| formula | space group | system | theory | remark | acceptor level (0/-) above Ev [eV] |
|---|---|---|---|---|---|
| Zn3TeS2 | Cc, monoclinic | Fe_Zn | ML-DD-RSH-CAM | further charges may be stable | 2.7 |
| CdSnP2 | I-42d | Ge on P's site | ML-DD-RSH-CAM | further charges may be stable | 0.5 |
| Ba3GeO5 | P-43m, cubic | Ba_Ge | ML-DD-RSH-CAM | further charges may be stable | 2.2 |
| Hf3ZrO8 | P1, triclinic | Os_Hf | ML-r2SCAN with HSE06 band edges | further charges may be stable | 3.0 |
| cubic zirconium vanadate | Pa-3, cubic | vanadium-on-Zr antisite | ML-DD-RSH-CAM | further charges may be stable | 3.0 |
| BaSc2Te4 | Pnma, orthorhombic | Mn_Sc | ML-HSE | further charges may be stable | 0.0 |
| diamond (carbon) | - | Al_C | ML-r²SCAN | further charges may be stable | 1.1 |
| CsLaSnSe3 | P21/m | Cu on La's site | ML-r2SCAN+rVV10 with HSE06 band edges | further charges may be stable | 0.4 |
| lanthanum scandate (LaScO3) | R-3c, rhombohedral | V_La | ML-HSE | further charges may be stable | 0.8 |
| SiOF2 | Pca2_1, orthorhombic | V_O | ML-HSE | further charges may be stable | 8.0 |
| Ge2N2O | Cmc2_1, orthorhombic | V_O | ML-r²SCAN | further charges may be stable | 4.2 |
| Bi(HSO3)(SO3) | Cc, monoclinic | C_Bi | ML-r2SCAN+rVV10 with HSE06 band edges | further charges may be stable | 2.1 |
| ZrOSe | P2_13, cubic | N_O | ML-HSE | further charges may be stable | 0.3 |
| cadmium germanium nitride (CdGeN2) | I-42d, tetragonal | Al_Ge | ML-HSE | further charges may be stable | 0.3 |
| argyrodite Ag8GeS6 | - | Bi_Ge | ML-r2SCAN with HSE06 band edges | further charges may be stable | 0.7 |
| KBaUS4 | I4mm, tetragonal | Fe_K | ML-HSE | further charges may be stable | 2.2 |
| calcium pyrovanadate (Ca2V2O7) | C2/m, monoclinic | Li_Ca | ML-DD-RSH-CAM | further charges may be stable | 2.3 |
| CuMg2GaS4 | I-42m, tetragonal | N_S | ML-HSE | further charges may be stable | 1.0 |
| BiScTe3 | R3m, rhombohedral | Sn_Bi | ML-r2SCAN+rVV10 with HSE06 band edges | further charges may be stable | 0.0 |
| Si2Mo3W3O16 | P1, triclinic | V_Mo | ML-r2SCAN with HSE06 band edges | further charges may be stable | 1.1 |
| PbSnP2S6 | P2_1, monoclinic | N_S | ML-HSE | further charges may be stable | 0.3 |
| W2SeS3 | P3m1, trigonal | V_Se | ML-r2SCAN+rVV10 with HSE06 band edges | further charges may be stable | 1.2 |
| YLa3O6 | P2_1/m, monoclinic | Mo_Y | ML-r2SCAN with HSE06 band edges | further charges may be stable | 3.9 |
| GdGa7P8 | Cm, monoclinic | P_Ga | ML-r2SCAN with HSE06 band edges | further charges may be stable | 1.7 |